Estimates for ideal, clean interfaces

| crystal | functional | remark | work of separation [J/m²] |
|---|---|---|---|
| cubic BaSnO3(100) on a tetragonal BiOI(001) substrate | estimated r2SCAN+rVV10 | - | 0.38 |
| fcc Pt(111) on a cubic MgSe(100) substrate | estimated r2SCAN+rVV10 | this method failed a lab check: work of separation | 1.32 |
| hexagonal Nb3Te4(10-10) on a hexagonal Ti2GaC(0001) substrate | estimated r2SCAN+rVV10 | - | 2.48 |
| B2 TbMg(110) on a CrB-type NiB(111) substrate | estimated r2SCAN+rVV10 | - | 3.03 |
| tetragonal W5Si3(110) on a cubic HfRu(100) substrate | estimated r2SCAN+rVV10 | - | 4.94 |
| cubic Fe4N(111) on a cubic YB12(111) substrate | estimated r2SCAN+rVV10 | - | 6.23 |
| trigonal Co2AlSi2(01-11) on a hexagonal Zn(0001) substrate | estimated r2SCAN+rVV10 | - | 1.88 |
| trigonal GeO2(10-10) on an aragonite-type LaBO3(011) substrate | estimated r2SCAN+rVV10 | - | 1.84 |